Machine-learning estimates, not calculations

{"formula": "diamond cubic Si", "sg": "Fd-3m", "case": "nearest-neighbour configuration of Au on the Si sublattice and Pt substituting for Si", "xc": "surrogate HSE06", "binding energy (Fermi level at the conduction band's bottom) [eV]": 1.39}
{"formula": "wurtzite GaN", "case": "Mn substituting for Ga with a single Sr atom replacing Ga as its nearest neighbour", "xc": "ML-estimated HSE06", "binding energy when E_F lies at the valence band's top [eV]": 0.45}
{"formula": "bixbyite In2O3", "case": "gallium in place of one indium atom paired with a lithium interstitial", "xc": "estimated HSE06", "energy lowering upon pairing, Ga_In(0) + Li_i(+1) → Ga_In–Li_i(+1) [eV]": 0.21}
{"formula": "diamond-cubic Ge", "sg": "Fd-3m", "case": "nearest-neighbor pair of interstitial H and interstitial C", "xc": "ML-HSE06", "pair binding energy (C_i(0) + H_i(+1) → C_i–H_i(+1)) [eV]": 1.91}
{"formula": "bulk 2H-MoS2", "case": "nearest-neighbor pair of a Cr_i interstitial and O at a S site", "xc": "estimated HSE06", "binding energy (positive if they attract) (between neutral defects) [eV]": 0.2}
{"formula": "θ-Al2O3", "sg": "C2/m", "case": "Be_Al-Mo_Al complex", "xc": "ML-HSE06", "remark": "shallow levels aren't counted", "position of the +2/+1 level above the VBM [eV]": 1.21}
{"formula": "wurtzite BeO", "sg": "P63mc", "case": "Hf_Be-N_O pair", "xc": "ML-estimated HSE06", "charge-neutral pair binding energy [eV]": 5.42}
{"formula": "fluorite calcium fluoride", "case": "interstitial vanadium paired with a substitutional Y impurity at the Ca site", "xc": "estimated hybrid DFT (HSE06)", "remark": "shallow levels aren't counted", "(0/-) CTL above the VBM [eV]": 9.21}
{"formula": "4H-SiC", "sg": "P63mc", "case": "B on Si's site next to interstitial Co", "xc": "ML-predicted HSE06", "remark": "shallow levels aren't counted", "energy of the 0/-1 transition above the valence band top [eV]": 3.05}
{"formula": "monoclinic HfO2", "sg": "P21/c", "case": "interstitial Cr next to interstitial F", "xc": "ML-HSE06", "remark": "shallow levels aren't counted", "+3/+2 thermodynamic level (from VBM) [eV]": 1.16}
{"formula": "zinc-blende GaAs", "sg": "F-43m", "case": "Si_Ga substitution beside hafnium replacing a gallium atom", "xc": "ML-predicted HSE06", "remark": "shallow levels aren't counted", "(+2/+1) level measured from the valence band maximum [eV]": 1.32}
{"formula": "α-quartz SiO2", "case": "Fe on the Si sublattice in the first coordination shell of substitutional Al on the Si site", "xc": "surrogate HSE06", "remark": "shallow levels aren't counted", "depth of the 0/-1 level below the CBM [eV]": 5.74}
{"formula": "hexagonal La2O3", "sg": "P-3m1", "case": "C substituting for O directly beside the O-on-La substitution", "xc": "estimated HSE06", "remark": "shallow levels aren't counted", "transition level below conduction band (-5/-7) [eV]": 0.5}
{"formula": "crystalline InGaZnO4, with Ga and Zn ordered in rows", "case": "complex of a Sc atom occupying an In site and a Ga vacancy", "xc": "ML-predicted HSE06", "remark": "shallow levels aren't counted", "ε(+1/0) − E_V [eV]": 0.51}
{"formula": "zinc-blende AlAs", "case": "Ga replacing an Al atom paired with a V_Al vacancy", "xc": "ML-HSE06", "energy gain upon Ga_Al(0) + v_Al(-1) → Ga_Al–v_Al(-1) [eV]": 0.1}
{"formula": "bixbyite Y2O3", "case": "interstitial Cl atoms, q = -1", "xc": "ML-r2SCAN", "activation energy for migration [eV]": 1.64}